We used a machine-learned model to estimate what the named method would give for every value below; these are not calculations or measurements. Some random noise has been added.

If ML-r2SCAN is used for the Zr_i defect where TiAl (L10) meets SiGe(110) (remark: an idealized interface), the resulting segregation energy (energy change on moving the dopant from inside the semiconductor to its most stable interface site) is -3.1 eV.
ML-r2SCAN dopant segregation energy (best interface site relative to the semiconductor interior, negative if the interface is preferred) for S on the Si sublattice in the interfacial region of Lu/Si(110) (remark: an idealized interface): -4.3 eV.
Density functional theory with ML-HSE06 puts the binding energy (separated minus paired, all defects neutral) for Co substituting for Si paired with a single As atom replacing Ge at nearest-neighbour distance in SiGe, ordered as zinc blende (the real alloy is random) at 1.9 eV.
ML-HSE06 puts the pair binding energy (energy of the isolated neutral defects minus that of the neutral pair) for the Zn interstitial with the Mo interstitial as its nearest neighbour in WS2 (P63/mmc) at 2.3 eV.
For H at an interstitial site paired with the B_i defect at nearest-neighbour distance in bulk 2H-WS2, the binding energy (neutral pair relative to its separate neutral parts, positive if bound) at the ML-HSE06 level of theory is 2.01 eV.
Evaluating the interfacial work of separation (both surfaces relaxed, impurity retained by the one that binds it more strongly) for the Sn(100)/ruthenium diboride-type RuB2(210) interface after the addition of Ti at an areal density of 3.4 nm^-2 (remark: not checked against measurements) with ML-r2SCAN gives 1.8 J/m².
What does ML-HSE06 give for the defect-pair binding energy (all species neutral, positive for attraction) of an interstitial C atom and an extra Co atom between lattice sites in adjacent positions in the polar orthorhombic HfO2 lattice? about 3.4 eV.
For a system consisting of a substitutional C atom at the junction of La (fcc) and Si(110) (remark: an idealized interface), the ML-r2SCAN interface segregation energy (lowest-energy interface site minus semiconductor bulk site) is -0.9 eV.
